ML estimates for real and hypothetical materials:

ML-r2SCAN predicts that YAu2Ni3 (space group Imma) has a smallest principal plasma frequency of 3.2 eV.
ML-r2SCAN predicts that Ni$_{7}$CuZn$_{4}$Zr$_{3}$ (space group I4) has a smallest principal plasma frequency of 2.5 eV.
ML-r2SCAN predicts that Fe$_{2}$Er$_{3}$Ge$_{3}$ (space group Cmcm) has a smallest principal plasma frequency of 1.3 eV.
ML-r2SCAN gives CaScMn2Fe2Si4 (space group P2) a smallest principal plasma frequency of 1.4 eV.
ML-r2SCAN gives Al$_{9}$Rh$_{2}$La$_{3}$ (space group Immm) a smallest principal plasma frequency of 2.2 eV.
ML-r2SCAN predicts that Sn$_{3}$Sc$_{2}$Sr$_{3}$ (space group Cmcm) has a smallest principal plasma frequency of 0.7 eV.
ML-r2SCAN gives ErIr2Ge2 (space group I4/mmm) a smallest principal plasma frequency of 3.7 eV.
ML-r2SCAN gives La3Y2Mg (space group P4/mmm) a smallest principal plasma frequency of 1.7 eV.
ML-r2SCAN gives NiMn$_{3}$V$_{4}$ (space group Pmmm) a smallest principal plasma frequency of 3.9 eV.
ML-r2SCAN predicts that Nb$_{8}$ZnTi$_{2}$ (space group C2/m) has a smallest principal plasma frequency of 3.1 eV.
ML-r2SCAN gives Ir$_{2}$Hf$_{3}$ (space group P4/mmm) a smallest principal plasma frequency of 2.7 eV.
ML-r2SCAN gives YTi4Rh (space group C2/m) a smallest principal plasma frequency of 2.0 eV.
ML-r²SCAN+rVV10 predicts that Au$_{2}$Pt$_{3}$BiZr$_{3}$ (space group Cm) has a smallest principal plasma frequency of 1.8 eV.
ML-r2SCAN predicts that Sn$_{3}$PtLa$_{5}$ (space group P6$_{3}$/mcm) has a smallest principal plasma frequency of 1.2 eV.
ML-r2SCAN gives PdSr$_{2}$Ge (space group P4/mmm) a smallest principal plasma frequency of 2.0 eV.
ML-r2SCAN gives RhAl$_{4}$Ta$_{5}$ (space group P4/mmm) a smallest principal plasma frequency of 2.9 eV.
ML-r2SCAN predicts that Zn$_{3}$Ca$_{9}$Sr (space group C2/m) has a smallest principal plasma frequency of 2.4 eV.
ML-r2SCAN predicts that Hf4Al3 (space group P6/mmm) has a smallest principal plasma frequency of 3.1 eV.
ML-r2SCAN predicts that Ga2Co2In (space group R-3m) has a smallest principal plasma frequency of 2.6 eV.
ML-r2SCAN predicts that Sr2In12Ga6SiGe2 (space group R-3) has a smallest principal plasma frequency of 3.4 eV.
ML-r2SCAN gives CePdIn (space group P-3m1) a smallest principal plasma frequency of 2.2 eV.
ML-r2SCAN gives SnIn$_{2}$Ga (space group Cmcm) a smallest principal plasma frequency of 7.0 eV.
ML-r²SCAN+rVV10 predicts that Y3AlSe2 (space group Pmmm) has a smallest principal plasma frequency of 2.4 eV.
ML-r2SCAN gives Fe$_{2}$AlScC (space group P4/mmm) a smallest principal plasma frequency of 2.1 eV.